Learned estimates of DFT results for possibly hypothetical materials

K1 Te3 W3 in Pnma, No. 62, (001) face
functional: ML-r2SCAN+rVV10
work function: 3.24 eV

Fe1 O6 Pa1 Sr2 in Fm3̄m, No. 225, neutral oxygen vacancy, O-rich
functional: ML-DFT (r2SCAN)
formation energy: 5.00 eV

Te4Co5Ga in C2/m, (10-1) surface
functional: ML-DFT (r2SCAN)
adsorption energy of H by r2SCAN: -0.01 eV

Si₂₂.₁Sr₁₄.₁Ti₁.₉O₆₂ glass
functional: ML-DFT (r2SCAN)
remark: a learned potential made the glass
predicted gap with tail states: 3.56 eV

Au4 Ni3 Zn2 in C2/m, No. 12
functional: ML-DFT (r2SCAN)
predicted band gap: 0.00 eV

La1 Mn3 O12 Rh4 in Im3̄, No. 204
functional: ML-hybrid DFT (HSE06)
electronic permittivity: 7.30

F4 K2 Sr1 in I4̄2d, No. 122, calculated at 300 K
functional: ML-DFT (r2SCAN)
isotopically pure lattice thermal conductivity: 1.93 W/(m K)

La₃₁.₆Al₈.₄O₆₀ glass
functional: ML-DFT (r2SCAN)
remark: a learned potential made the glass
static dielectric constant: 23.3

amorphous Sb31S51Te18
functional: ML-r2SCAN+rVV10
remark: a learned potential made the glass
density: 4.43 g/cm³

Hf1 S2 in Fd3̄m, No. 227, vanadium at the hafnium position
functional: ML-r2SCAN with HSE06 band edges
remark: further charges may be stable
transition level above valence band (0/-1): 0.82 eV

a-B₀.₈Hf₀.₂O₁.₃₇N₀.₁₅ deposited on Si
functional: ML-r2SCAN with hybrid band edges
remark: a learned potential made the glass; this method failed a lab check
electron barrier: 2.58 eV

LaRu2 on In2AsP(001)
functional: ML-DFT (r2SCAN)
interface energy: -1.63 J/m²

ErHg2Cd in Fm-3m
functional: ML-DFT (r2SCAN)
phonon-limited resistivity at 300 K: 13.0 μΩ cm

K(110) on TiO2(100) (rutile structure)
functional: ML-r2SCAN+rVV10
remark: this method failed a lab check
work of separation: 0.93 J/m²

Al5 Mo2 Si2 Ta3 in P4, No. 75
functional: ML-DFT (PBEsol)
phonon-limited resistivity at 300 K: 43.3 μΩ cm

Rb3 S3 Tl1 in C2/m, No. 12
functional: ML-r2SCAN+rVV10
electron effective mass: 0.42 electron masses

Si₂₄.₈Na₁₀.₉Zr₃.₁O₆₁.₂ glass
functional: ML-DFT (r2SCAN)
remark: a learned potential made the glass
static dielectric constant: 5.97

In2 O12 Sc1 W2 Y1 in C2/m, No. 12
functional: ML-DFT (r2SCAN)
bulk modulus: 167 GPa

F7 Ge1 Mg1 Ra1 in P2₁/c, No. 14
functional: ML-r2SCAN+U
hole mass: 13.1 m_e

Si–Mg–O–N glass (34.5 at.% Si, 1.1 at.% Mg, 53.5 at.% O and 11 at.% N)
functional: ML-DFT (r2SCAN)
remark: a learned potential made the glass
static dielectric constant: 4.67

Na4Ga3Si3O12Cl in P-43n
functional: ML-DFT (r2SCAN)
shear modulus: 24.5 GPa

N1 Rb1 Sn1 in P2₁/c, No. 14
functional: ML-hybrid DFT (HSE06)
predicted band gap: 1.33 eV

Mg/3C-SiC(110)
functional: ML-DFT (r2SCAN)
interface energy: 1.70 J/m²

Cl1 Er1 Mo1 O4 in C2/m, No. 12, thulium at the erbium position, at the defect's most favorable μ limit
functional: ML-r2SCAN with HSE06 band edges
remark: further charges may be stable
formation energy with Fermi level in mid gap: 0.20 eV

Ta₁₇.₄Al₁₁.₃Hf₃.₆O₆₇.₇ glass
functional: ML-r2SCAN with HSE06's shift
remark: a learned potential made the glass; this method failed a lab check
predicted Tauc gap: 4.85 eV

amorphous SiO2/HfO2 with an oxide layer of 50% Ag and 50% Dy
functional: ML-DFT (r2SCAN)
remark: a learned potential made the glass; this method failed a lab check; the HfO2 is largely crystalline
threshold shift: -0.835 V

Ir(001) coating on Ta₂O₅(111)
functional: ML-r2SCAN+rVV10 with HSE06 band edges
electron barrier: 1.56 eV

Ac1 Ca5 Ir3 Zn4 in Fmmm, No. 69
functional: ML-DFT (r2SCAN)
shear modulus: 23.9 GPa

ZrO2 in Pca21, Cu on Zr's site
functional: an ML model of the study of a defect (r2SCAN, against HSE06's band edges)
remark: further charges may be stable
defect's formation energy in mid-gap, under the growth that favours it: 0.98 eV

Ga1 In1 O4 Zn1 in Cmcm, No. 63, magnesium at the indium position
functional: ML-r2SCAN with HSE06 band edges
remark: further charges may be stable
transition level above valence band (0/-1): 1.12 eV

S2 Ti1 in P3̄m1, No. 164, phosphorus at the sulfur position, at the defect's most favorable μ limit
functional: ML-r2SCAN+rVV10 with HSE06 band edges
remark: further charges may be stable
formation energy with Fermi level in mid gap: 1.47 eV

Au1 Bi1 Ca4 O1 in I4mm, No. 107, (100) face
functional: ML-r2SCAN+rVV10
surface energy: 0.82 J/m²